1. cubic aluminum(110)/orthorhombic barium bromide (100) Schottky contact, coincidence cell 2: ML-r2SCAN+rVV10 with HSE06 band edges (remark: this method failed a lab check) electron injection barrier 1.7 eV
2. P42/mnm IrO2(100) on I4/mcm TlInTe2(211): ML-r2SCAN+rVV10 with HSE06 band edges (remark: this method failed a lab check) electron injection barrier 0.5 eV
3. orthorhombic dicobalt silicide (001)/tetragonal germanium dioxide (100) Schottky contact, coincidence cell 2: ML-r2SCAN+rVV10 with HSE06 band edges (remark: this method failed a lab check) electron injection barrier 0.1 eV
4. cubic LaMg2(110)/tetragonal thallium indium ditelluride (211) Schottky contact, coincidence cell 4: ML-r2SCAN+rVV10 with HSE06 band edges (remark: this method failed a lab check) electron injection barrier 0.1 eV
5. R-3m Ti8C5(0001) on I-42d SiO2(110): ML-r2SCAN+rVV10 with HSE06 band edges (remark: this method failed a lab check) electron injection barrier 2.5 eV
6. tantalum nitride (11-20) (P-6m2)/orthorhombic magnesium heptaboride (001) Schottky contact: ML-r2SCAN+rVV10 with HSE06 band edges (remark: this method failed a lab check) electron injection barrier 0.8 eV
7. Fm-3m Co2FeAl(110) on Fd-3m Ge(111): ML-r2SCAN+rVV10 with HSE06 band edges (remark: this method failed a lab check) electron injection barrier 0.6 eV
8. Pm-3m TmAu(110) on R-3m MgAl2Se4(0001): ML-r2SCAN+rVV10 with HSE06 band edges (remark: this method failed a lab check; 4f levels left out) electron injection barrier 0.0 eV
9. cubic TbMg(110)/cubic gallium nitride (100) Schottky contact: ML-r2SCAN+rVV10 with HSE06 band edges (remark: this method failed a lab check; 4f levels left out) electron injection barrier 0.7 eV
10. C2/m Nb6C5(11-1) on R-3m CuInO2(11-20): ML-r2SCAN+rVV10 with HSE06 band edges (remark: this method failed a lab check) electron injection barrier 0.2 eV
11. cubic MgAu(100)/rhombohedral LaCuO2(01-12) Schottky contact: ML-r2SCAN+rVV10 with HSE06 band edges (remark: this method failed a lab check) electron injection barrier 1.0 eV
12. monoclinic Ni3Sn4(001)/orthorhombic Cu2CdSiS4(010) Schottky contact: ML-r2SCAN+rVV10 with HSE06 band edges (remark: this method failed a lab check) electron injection barrier 1.0 eV
13. Fm-3m TbAs(100) on I41/amd CaCrO4(101): ML-r2SCAN+rVV10 with HSE06 band edges (remark: this method failed a lab check; 4f levels left out) electron injection barrier 0.2 eV
14. tetragonal NbPd3(001)/orthorhombic yttrium scandate (001) Schottky contact: ML-r2SCAN+rVV10 with HSE06 band edges (remark: this method failed a lab check) electron injection barrier 2.4 eV
15. Pm-3m ErMg(100) on Pn-3m Cu2O(110): ML-r2SCAN+rVV10 with HSE06 band edges (remark: this method failed a lab check; 4f levels left out) electron injection barrier 0.5 eV
16. hexagonal palladium monotelluride (0001)/tetragonal calcium molybdate (101) Schottky contact: ML-r2SCAN+rVV10 with HSE06 band edges (remark: this method failed a lab check) electron injection barrier 2.0 eV
17. P63/mmc Be(0001) on P41212 SiO2(101): ML-r2SCAN+rVV10 with HSE06 band edges (remark: this method failed a lab check) electron injection barrier 2.8 eV
18. hexagonal zirconium(10-11)/monoclinic yttrium orthosilicate (10-1) Schottky contact: ML-r2SCAN+rVV10 with HSE06 band edges (remark: this method failed a lab check) electron injection barrier 1.5 eV
19. cubic LaRh2(111)/orthorhombic lanthanum gallate (110) Schottky contact: ML-r2SCAN+rVV10 with HSE06 band edges (remark: this method failed a lab check) electron injection barrier 1.9 eV
20. hexagonal niobium digermanide (0001)/tetragonal zinc indium telluride (100) Schottky contact: ML-r2SCAN+rVV10 with HSE06 band edges (remark: this method failed a lab check) electron injection barrier 0.8 eV
21. tetragonal indium(101)/cubic rubidium hydride (100) Schottky contact: ML-r2SCAN+rVV10 with HSE06 band edges (remark: this method failed a lab check) electron injection barrier 1.3 eV
22. Pnma ZrPtGe(001) on F-43m GaSb(110), fit 2: ML-r2SCAN+rVV10 with HSE06 band edges (remark: this method failed a lab check) electron injection barrier 0.4 eV
23. hexagonal niobium diboride (11-20)/cubic magnesium indium sulfide (100) Schottky contact: ML-r2SCAN+rVV10 with HSE06 band edges (remark: this method failed a lab check) electron injection barrier 0.4 eV
24. Fm-3m Cu(100) on I-42m Cu2ZnGeSe4(001): ML-r2SCAN+rVV10 with HSE06 band edges (remark: this method failed a lab check) electron injection barrier 0.1 eV